Calculated results with some random noise added

Formula; Space group; Case; Functional; Result
HfZrO4; Pc; Ta on Hf's site next to Y on Zr's site, an ordered alloy; approximate HSE06; binding energy (positive if they attract) (Ta_Hf(+1) + Y_Zr(-1) → Ta_Hf–Y_Zr(0)) 0.03 eV
diamond cubic Si; Fd-3m; P atom occupying a Si site paired with an extra, interstitial C atom; approximate HSE06; binding energy (positive if they attract) (P_Si(+1) + C_i(0) → P_Si–C_i(+1)) 0.51 eV